Estimated by a model fitted to DFT

P-3m1 HfSe2(0001) covered by Pnma SrZnO2(001) by estimated r2SCAN+rVV10 => work of separation W_sep 0.49 J/m²
Ga(010) on OsO2(110) (rutile structure) by estimated r2SCAN+rVV10 (remark: this method has passed no lab check, and failed one on pairs that react) => work of separation W_sep 2.39 J/m²
P6_3/mmc C(0001) covered by P4/mmm TiAl(001) by estimated r2SCAN+rVV10 => work of separation W_sep 2.15 J/m²
VSi2(0001) with a Hf(0001) overlayer by estimated r2SCAN+rVV10 (remark: this method has passed no lab check, and failed one on pairs that react) => work of separation W_sep 4.41 J/m²
R-3m GaGeTe(0001) on P63/mmc YSF(0001) by estimated r2SCAN+rVV10 => work of separation W_sep 0.33 J/m²
R-3c Al2O3(01-12) covered by Fm-3m Ni(110) by estimated r2SCAN+rVV10 (remark: this method failed a lab check: work of separation) => work of separation W_sep 1.56 J/m²
Pnma BeAl2O4(100) covered by P-4m2 Si3Ge(210) [diamond structure (310)] by estimated r2SCAN+rVV10 => work of separation W_sep 1.76 J/m²
MoN(10−10) with an Ir(111) overlayer by estimated r2SCAN+rVV10 (remark: this method has passed no lab check, and failed one on pairs that react) => work of separation W_sep 3.05 J/m²
Pm-3n Mo3Si(110) covered by Fd-3m Fe3O4(110) by estimated r2SCAN+rVV10 => work of separation W_sep 2.88 J/m²
Cmcm TiSi2(001) covered by C2/m TaAs2(20-1) by estimated r2SCAN+rVV10 => work of separation W_sep 2.49 J/m²
Fm-3m Pt(100) covered by P6/mmm YB2(10-11) by estimated r2SCAN+rVV10 => work of separation W_sep 4.61 J/m²
P6_3/mmc Ti(10-10) covered by P6_3/mmc Zr(10-10) by estimated r2SCAN+rVV10 => work of separation W_sep 3.82 J/m²
P2_1/m ZrSe3(001) covered by Pm-3m SrTl(100) by estimated r2SCAN+rVV10 (remark: this method failed a lab check: work of separation) => work of separation W_sep 1.82 J/m²
P63/mmc Co(0001) on R-3m Bi2Te2S(0001) by estimated r2SCAN+rVV10 (remark: this method failed a lab check: work of separation) => work of separation W_sep 0.98 J/m²
P-3m1 Ba5Ta4O15(0001) covered by P-6m2 GaSe(0001) by estimated r2SCAN+rVV10 => work of separation W_sep 0.29 J/m²
I41md NbAs(001) on I4/m Ta4N5(001) by estimated r2SCAN+rVV10 => work of separation W_sep 3.53 J/m²